Machine-learning estimates, not calculations

{"formula": "ZrSiO4", "case": "In in interstitial configuration in the +1 charge state, zircon-type", "xc": "surrogate r2SCAN", "diffusion barrier [eV]": 0.19}
{"formula": "ZrN", "case": "In_N–V_N pair, rock-salt", "xc": "ML-r2SCAN", "long-range migration barrier [eV]": 3.88}
{"formula": "α-quartz SiO2", "case": "Be_i, q = 0", "xc": "surrogate r2SCAN", "rate-limiting migration barrier [eV]": 1.27}
{"formula": "HfO2", "case": "Ru(i), q = +2, polar orthorhombic", "xc": "ML-HSE06", "migration barrier [eV]": 3.26}
{"formula": "ZnSe", "sg": "F-43m", "case": "interstitial Ta diffusion, zinc-blende, charge +2", "xc": "ML-r2SCAN", "migration energy [eV]": 1.27}
{"formula": "ZnS", "sg": "F-43m", "case": "Ti migration by the vacancy mechanism, zinc-blende, on Zn's site, paired with a vacancy of Zn, charge -1", "xc": "ML-r2SCAN", "activation energy for migration [eV]": 1.49}
{"formula": "BN", "case": "vacancy-mediated Cl_N (V_N partner) with charge +1, hexagonal", "xc": "surrogate r2SCAN", "migration barrier [eV]": 5.65}
{"formula": "Al2O3", "sg": "C2/m", "case": "+2 state of Ru_i, θ-phase", "xc": "ML-predicted r2SCAN", "hopping barrier for long-range diffusion [eV]": 1.4}